Output of a DFT surrogate for possibly hypothetical materials (not simulated directly):

Calculations on Ca₃Ir₂In₃ (P6̄2m) with ML-r²SCAN yield a shear elastic modulus of 27.4 GPa.
Calculations on Ca2Si7IrAu8 (C2/m) with ML-r²SCAN yield a ħω_p of 3.78 eV.
Calculations on Mg₃Ag₃Zn(001) (Cmcm) with ML-r²SCAN yield a γ_surf of 0.92 J m⁻².
Calculations on LuCuO₃ (Pnma) with ML-r²SCAN yield an estimated bandgap of 0.42 eV.
With ML-r²SCAN+rVV10 with HSE06 band edges, we obtain for a Co substitutional on Zn (Co_Zn) in ZnIn₂Se₂S₂ (P1) (remark: further charges may be stable) an E(+1/0) - E_VBM of 0.22 eV.
With an ML model of a dielectric-dependent hybrid with spin–orbit coupling, we obtain for the PbZr₀.₇₅Sn₀.₂₅O₃/SrSnO₃ heterojunction, strained to PbHfO₃ (001) (remark: this method failed a lab check) a hole barrier from PbZr₀.₇₅Sn₀.₂₅O₃ into SrSnO₃ of 1.28 eV.
Calculations on the Au₃In/AlAs(001) metal-semiconductor junction with ML-r²SCAN yield an interface energy per unit area of 0.42 J m⁻².
With ML-r²SCAN, we obtain for Ca₈AlAg₅ (I4̄) an estimated bandgap of 0.00 eV.